Machine-learning estimates, not calculations

According to ML-predicted HSE06, the (Ga$_{\mathrm{O}}$–Cu$_{\mathrm{i}}$) defect complex in rutile SnO$_2$ has a binding energy (positive if they attract) (Ga_O(0) + Cu_i(+1) → Ga_O–Cu_i(+1)) of 0.97 eV.
At the estimated HSE06 level, Ag on Zn's site next to Lu on Zn's site in wurtzite ZnO (space group P63mc) shows a binding energy (positive if they attract) (Fermi level at the conduction band's bottom) of 0.55 eV.
According to surrogate HSE06, the (F$_{\mathrm{O}}$–Be$_{\mathrm{i}}$) defect complex in corundum (Al$_2$O$_3$) has a binding energy (positive if they attract) (between neutral defects) of 1.07 eV.
According to ML-HSE06, the (F$_{\mathrm{O}}$–Cu$_{\mathrm{i}}$) defect complex in α-quartz SiO$_2$ has a binding energy (positive if they attract) (between neutral defects) of 4.15 eV.
At the estimated r²SCAN level, Pt migration by the interstitial mechanism in Sc2O3 (space group Ia-3) (bixbyite, charge +4) shows a migration barrier of 2.22 eV.
According to ML-estimated HSE06, H at an interstitial site neighboring vanadium at an interstitial site in Ge (remark: shallow levels aren't counted) has a transition level above valence band (+1/0) of 0.43 eV.
According to ML-estimated HSE06, the (Pt$_{\mathrm{C}}$–Fe$_{\mathrm{i}}$) defect complex in 3C-SiC (space group #216) (remark: shallow levels aren't counted) has a transition level below conduction band (0/-1) of 0.14 eV.
At the ML-estimated HSE06 level, the (P$_{\mathrm{Si}}$–Ta$_{\mathrm{Si}}$) defect complex in β-Si$_3$N$_4$ (remark: shallow levels aren't counted) shows a transition level above valence band (+2/0) of 2.93 eV.
At the surrogate HSE06 level, Ge on Zn's site next to a vacancy of Zn in zinc-blende ZnSe (space group F-43m) shows a binding energy (positive if they attract) (Ge_Zn(0) + v_Zn(-2) → Ge_Zn–v_Zn(-2)) of 0.29 eV.
According to ML-predicted HSE06, the (Cu$_{\mathrm{Ga}}$–Ga$_{\mathrm{O}}$) defect complex in monoclinic Ga$_2$O$_3$ has a binding energy (positive if they attract) (Cu_Ga(-1) + Ga_O(+2) → Cu_Ga–Ga_O(+1)) of 3.72 eV.
According to surrogate HSE06, the (Te$_{\mathrm{P}}$–H$_{\mathrm{i}}$) defect complex in indium phosphide (InP) (remark: shallow levels aren't counted) has a transition level below conduction band (+2/0) of 0.54 eV.
According to estimated HSE06, Mn on Si's site next to Ti on Si's site in diamond cubic Si (space group Fd-3m) has a binding energy (positive if they attract) (Mn_Si(0) + Ti_Si(0) → Mn_Si–Ti_Si(0)) of 0.4 eV.